RbTl2VCl6 (R-3) by ML-r2SCAN+U+rVV10 => CBM effective mass 8.9 m0
C21H16N2 (P-1) by ML-r2SCAN+rVV10 => CBM effective mass 5.7 m0
Mg2Cu3AgSn2Se8 (Cmcm) by ML-HSE06 with spin–orbit coupling => CBM effective mass 0.132 m0
SrSb4S7 (P2_1/m) by ML-DFT (r2SCAN) => CBM effective mass 0.49 m0
AlSnTe (P-6c2) by ML-r2SCAN+rVV10 => CBM effective mass 0.33 m0
Zn2Be8Se7S3 (P1) by ML-r2SCAN+rVV10 => CBM effective mass 0.45 m0
BaLaCuTe2S (Cmcm) by ML-r2SCAN+rVV10 => CBM effective mass 0.50 m0
Ba2DySbO6 (Fm-3m) by ML-DFT (r2SCAN) => CBM effective mass 0.40 m0